- Mn8H12Br2 (C2/c): ML-r2SCAN+rVV10 shifted to the HSE06 gap predicted onset–gap separation (E_onset − E_gap) 0.214 eV
- Fr12SiNiH16 (P3m1, no. 156): ML-r2SCAN shifted to the HSE06 gap predicted onset–gap separation (E_onset − E_gap) 0.166 eV